{"compound": "Sn3Zr deposited on a-HfSiO4", "method": "ML-r2SCAN meta-GGA", "remark": "a learned potential made the glass", "unrelaxed work of separation [J/m2]": 0.39}
{"compound": "largely disordered NbHf deposited on a-Al2O3", "method": "ML-r2SCAN meta-GGA", "remark": "a learned potential made the glass", "unrelaxed work of separation [J/m2]": 4.00}
{"compound": "SrZr deposited on a-Al2O3", "method": "ML-r2SCAN meta-GGA", "remark": "a learned potential made the glass", "unrelaxed work of separation [J/m2]": 2.52}
{"compound": "crystalline WAlC2 on amorphous HfO2 with 7 O/nm² between them", "method": "ML-r2SCAN meta-GGA", "remark": "a learned potential made the glass", "unrelaxed work of separation [J/m2]": 3.13}
{"compound": "Tc3Mo on amorphous SiO2", "method": "ML-r2SCAN meta-GGA", "remark": "a learned potential made the glass", "unrelaxed work of separation [J/m2]": 1.55}
{"compound": "largely disordered Zn3Ca deposited on a-Al2O3", "method": "ML-r2SCAN meta-GGA", "remark": "a learned potential made the glass", "unrelaxed work of separation [J/m2]": 2.34}
{"compound": "Pt3Rh on amorphous Al2O3", "method": "ML-r2SCAN meta-GGA", "remark": "a learned potential made the glass", "unrelaxed work of separation [J/m2]": 1.23}
{"compound": "largely disordered AuHf deposited on a-HfSiO4", "method": "ML-r2SCAN meta-GGA", "remark": "a learned potential made the glass", "unrelaxed work of separation [J/m2]": 2.67}
{"compound": "largely disordered LuV deposited on a-ZrO2, interfacial oxygen 7 nm⁻²", "method": "ML-r2SCAN meta-GGA", "remark": "a learned potential made the glass", "unrelaxed work of separation [J/m2]": 4.12}
{"compound": "crystalline Ru3Rh deposited on a-Al2O3", "method": "ML-r2SCAN meta-GGA", "remark": "a learned potential made the glass", "unrelaxed work of separation [J/m2]": 1.29}
{"compound": "crystalline RuW on amorphous Al2O3 with 7 O/nm² between them", "method": "ML-r2SCAN meta-GGA", "remark": "a learned potential made the glass", "unrelaxed work of separation [J/m2]": 1.69}
{"compound": "Ca3Tc deposited on a-HfSiO4", "method": "ML-r2SCAN meta-GGA", "remark": "a learned potential made the glass", "unrelaxed work of separation [J/m2]": 2.64}
{"compound": "crystalline Nb3ScN4 on amorphous HfSiO4 with 2 O/nm² between them", "method": "ML-r2SCAN meta-GGA", "remark": "a learned potential made the glass", "unrelaxed work of separation [J/m2]": 2.37}
{"compound": "Ta3Re deposited on a-ZrO2, interfacial oxygen 4.5 nm⁻²", "method": "ML-r2SCAN meta-GGA", "remark": "a learned potential made the glass", "unrelaxed work of separation [J/m2]": 3.74}
{"compound": "crystalline Sc3V on amorphous HfO2", "method": "ML-r2SCAN meta-GGA", "remark": "a learned potential made the glass", "unrelaxed work of separation [J/m2]": 4.43}
{"compound": "WSi deposited on a-HfO2", "method": "ML-r2SCAN meta-GGA", "remark": "a learned potential made the glass", "unrelaxed work of separation [J/m2]": 1.60}
{"compound": "Sc3Au deposited on a-ZrO2", "method": "ML-r2SCAN meta-GGA", "remark": "a learned potential made the glass", "unrelaxed work of separation [J/m2]": 4.51}
{"compound": "Mo3Pb deposited on a-SiO2", "method": "ML-r2SCAN meta-GGA", "remark": "a learned potential made the glass", "unrelaxed work of separation [J/m2]": 0.17}
{"compound": "crystalline MgAu deposited on a-SiO2", "method": "ML-r2SCAN meta-GGA", "remark": "a learned potential made the glass", "unrelaxed work of separation [J/m2]": 1.13}
{"compound": "Al3Lu deposited on a-ZrO2, interfacial oxygen 2 nm⁻²", "method": "ML-r2SCAN meta-GGA", "remark": "a learned potential made the glass", "unrelaxed work of separation [J/m2]": 3.14}
{"compound": "crystalline Hf3TaN4 deposited on a-HfSiO4, interfacial oxygen 7 nm⁻²", "method": "ML-r2SCAN meta-GGA", "remark": "a learned potential made the glass", "unrelaxed work of separation [J/m2]": 3.72}
{"compound": "TaLu on amorphous ZrO2", "method": "ML-r2SCAN meta-GGA", "remark": "a learned potential made the glass", "unrelaxed work of separation [J/m2]": 4.31}
{"compound": "Mn deposited on a-Al2O3, interfacial oxygen 7 nm⁻²", "method": "ML-r2SCAN meta-GGA", "remark": "a learned potential made the glass", "unrelaxed work of separation [J/m2]": 1.89}
{"compound": "PtSi deposited on a-Al2O3", "method": "ML-r2SCAN meta-GGA", "remark": "a learned potential made the glass", "unrelaxed work of separation [J/m2]": 1.50}